Estimates for ideal, clean interfaces

ML-estimated r2SCAN+rVV10 run on NbC(100)/Ca2Sn(100) interface (remark: this method failed a lab check: work of separation) finished: work of interfacial separation = 0.93 J/m²
ML-estimated r2SCAN+rVV10 run on Li(100)/NaN3(01-12) interface (remark: this method failed a lab check: work of separation) finished: work of interfacial separation = 0.61 J/m²
ML-estimated r2SCAN+rVV10 run on P63/mmc Ti2GaN(0001) on I-4 Ni3P(110) finished: work of interfacial separation = 4.67 J/m²
ML-estimated r2SCAN+rVV10 run on Li(110) on top of β-silicon nitride-structured Si3N4(10−10) (remark: this method failed its lab check) finished: work of separation (WoS) = 1.8 J/m²
ML-estimated r2SCAN+rVV10 run on Nb2Se(100)/GdNbO4(110) interface (remark: this method failed a lab check: work of separation) finished: work of interfacial separation = 1.15 J/m²
ML-estimated r2SCAN+rVV10 run on SmRh(100)/TaAs(101) interface finished: work of interfacial separation = 3.82 J/m²
ML-estimated r2SCAN+rVV10 run on I4/mcm V5Si3(110) on I-42d ZnSnP2(110) (remark: this method failed a lab check: work of separation) finished: work of interfacial separation = 3.1 J/m²
ML-estimated r2SCAN+rVV10 run on TaP(001)/Al4C3(0001) interface (remark: this method failed a lab check: work of separation) finished: work of interfacial separation = 2.51 J/m²
ML-estimated r2SCAN+rVV10 run on Nb5Se4(100)/CuInS2(110) interface (remark: this method failed a lab check: work of separation) finished: work of interfacial separation = 0.37 J/m²
ML-estimated r2SCAN+rVV10 run on SnS(100)/VFeSb(110) interface finished: work of interfacial separation = 1.29 J/m²
ML-estimated r2SCAN+rVV10 run on Ni(001) on LaOBr(001) (matlockite structure) (remark: this method failed a lab check: a work of adhesion's change between two substrates) finished: work of separation (WoS) = 0.66 J/m²
ML-estimated r2SCAN+rVV10 run on tetragonal PbTiO3(100)/Y2Si2O7(010) interface finished: work of interfacial separation = 1.99 J/m²
ML-estimated r2SCAN+rVV10 run on Pmmn CuTe(001) on P6/mmm SrPd5(10-10) finished: work of interfacial separation = 1.64 J/m²
ML-estimated r2SCAN+rVV10 run on Fddd TiSi2(010) on R-3 BaSnF6(11-20) (remark: this method failed a lab check: work of separation) finished: work of interfacial separation = 0.64 J/m²
ML-estimated r2SCAN+rVV10 run on HfSi2(001)/Pt3Ge2(101) interface finished: work of interfacial separation = 2.7 J/m²
ML-estimated r2SCAN+rVV10 run on PdSb2(100)/NiO(100) interface (remark: this method failed a lab check: work of separation) finished: work of interfacial separation = 0.93 J/m²